Estimates, from a fitted model

For each compound: ML-estimated energy gap [eV]; ML-estimated thermal conductivity [W/(cm K)]; ML-estimated formation enthalpy [eV atom⁻¹]; ML-estimated atomic volume Ω [Å³]; ML-estimated high-frequency dielectric constant
Sr2.98Ca0.02Co2O6: 1.20 0.0213 -2.33 13.3 4.69
W0.7Mo0.3Se2: 1.59 0.243 -0.68 20 12.7
GaNiBi4O7: 2.19 0.0121 -1.32 14.8 6.1
CsRbMgGe3Se8: 2.21 0.0055 -0.82 30 5.0
Lu2ZnSe4: 1.86 0.0214 -1.68 26 6.1
Mo0.43W0.57S1.44Se0.56: 1.86 0.363 -0.87 18.5 12.1
CsSm2CuS4: 1.90 0.0114 -1.88 25 5.6
K7Fe4Te8: 1.30 0.0134 -0.80 34 5.1
Nd2CuSnO6: 2.09 0.0290 -2.67 12.6 4.69
GeO0.25Se0.75: 1.40 0.0116 -0.46 23 10.8
Si0.95Ge0.05O2: 8.18 0.0472 -3.08 12.9 2.36
Rb3Nb2PSe11: 1.54 0.0067 -0.84 30 5.8
ClK3O4W: 5.14 0.0129 -2.30 21 2.55
Rb2BiCl6: 2.77 0.00485 -1.56 30 3.24
Sr3Sb2: 1.20 0.0131 -1.14 37 9.0
NiH2O1.88Pt0.12: 3.21 0.0473 -1.09 7.9 3.44
CeMgAsO: 1.15 0.0346 -2.29 19.3 7.2
Mn3Cr2S12Ge3: 1.52 0.0154 -0.78 19.7 7.6
Cs3P9(TeO8)4: 4.40 0.0175 -2.09 15.3 3.02
Mg2CdP2: 1.77 0.0283 -0.62 20 9.4
Hf0.5Ti0.5Se2: 0.31 0.0275 -1.33 23 12.8
Al0.9Eu0.01Gd0.98In0.1O3Tb0.01: 6.68 0.0435 -3.63 10.7 4.02
CoAgSe2: 0.42 0.0444 -0.29 19.0 13.9
Na0.85Zr0.15Cl: 2.95 0.0139 -1.96 23 2.65
LaSeBr: 2.88 0.0101 -2.32 30 5.5
In0.91Ni0.09TaO4: 4.55 0.0476 -2.63 11.9 4.48
Rb2BaMo2Se11: 1.49 0.0070 -0.81 30 6.2
In6Mg3Bi2Te6Se9: 1.24 0.0064 -0.65 30 8.2
CuGa0.99Sn0.01S2: 2.42 0.056 -0.74 18.8 6.4
AgGaGe0.1Se1.9O8: 3.44 0.0178 -1.05 13.4 3.16
Ca2.97Fe0.03Ru2O7: 0.45 0.0304 -2.30 11.9 7.2
Fe0.25Co0.75As2O6: 2.64 0.063 -1.47 10.8 3.68